Approximate values: calculated results with some random noise added.

The short answer is that the approximate PBE0 E(1−/0) - E_VBM for Al_Si–Al_Si in alpha-quartz SiO₂ is about 1.19 eV.
For C_Ga–In_Ga in GaN, we find the approximate r2SCAN E(0/1+) - E_VBM to be 2.11 eV.
Based on approximate r2SCAN, the E(1−/0) - E_VBM for O_S–Ti_Mo in 2H-MoS₂ (P6₃/mmc, #194) is estimated at about -0.29 eV.
Approximate HSE06 | Bi_Si–Bi_Si in Si | E(0/1+) - E_VBM | 0.5 eV
Question: For C_O–N_O in monoclinic HfO₂ (remark: the host may rearrange around C_O–N_O(+5); a level of C_O–N_O may be missing), what is the E(3+/5+) - E_VBM in approximate r2SCAN? Answer: 1.06 eV.
The approximate PBE0 prediction for the E(3−/1−) - E_VBM of B on Be's site next to a vacancy of Be in wurtzite BeO (P63mc) is 9.0 eV.
Checked the approximate r2SCAN E(1−/0) - E_VBM for Ca_Ga–Fᵢ in GaN (remark: Ca_Ga–F_i(0) can rearrange into a lower defect; Ca_Ga–F_i can rearrange into a lower defect) and got 0.16 eV.
The predicted E(0/1+) - E_VBM for Cl on O's site next to Cu on Zn's site in wurtzite ZnO (P63mc), using approximate PBE0, is about 2.60 eV.
Approximate PBE0 puts the E(1+/2+) - E_VBM for La_Zr–Sc_Hf in monoclinic HfZrO₄ (Pc, #7, chemically ordered alloy) (remark: the host may rearrange around La_Zr–Sc_Hf(+2); the host may rearrange around La_Zr–Sc_Hf(+1)) at 0.5 eV.
With exchange and correlation described by approximate r2SCAN, the E(5+/7+) - E_VBM for C_O–Hᵢ in m-ZrO₂ (remark: C_O–H_i(+7) may not be converged; C_O–H_i(+5) may not be converged) is 1.33 eV.
We consider Cd on In's site next to P on In's site in zinc-blende InP (F-43m), for which the approximate HSE06 E(1−/0) - E_VBM is 1.6 eV.
Method: approximate r2SCAN; property: E(2−/1+) - E_VBM; structure: C_O–Zr_Hf in ferroelectric orthorhombic HfO₂; value: about 2.08 eV.
The approximate HSE06 prediction for the E(4−/2−) - E_VBM of Ge_Y–Ge_Y in C-type Y₂O₃ (remark: some electrons of Ge_Y–Ge_Y(-4) may be the host's own; the host may rearrange around Ge_Y–Ge_Y(-4)) is 5.4 eV.
We report the approximate r2SCAN E(0/1+) - E_VBM for Te_Si–Oᵢ in Si as 0.01 eV.
Within approximate r2SCAN, the E(4−/3−) - E_VBM for W on Hf's site next to a vacancy of Zr in HfZrO4 (Pc, an ordered alloy) (remark: a level of W_Hf–v_Zr may be missing) comes to 3.46 eV.
